Surrogate-model predictions

4H-SiC, In on the C site paired with a C vacancy in charge state -2 by ML-predicted r2SCAN => migration barrier 4.63 eV